{"compound": "BeN₂Zr", "space_group": "Pnma, no. 62", "method": "ML-r²SCAN", "cohesive energy [eV/atom]": 6.24}
{"compound": "V5W2Al", "space_group": "P4/mbm", "method": "ML-r²SCAN", "cohesive energy [eV/atom]": 5.47}
{"compound": "Mg₂S₄Sn", "space_group": "Pnma, no. 62", "method": "ML-r2SCAN+rVV10", "cohesive energy [eV/atom]": 3.93}
{"compound": "C₈H₄BeN₄NiS₄", "space_group": "P4₂/mmc, no. 131", "method": "ML-r2SCAN+rVV10", "cohesive energy [eV/atom]": 5.05}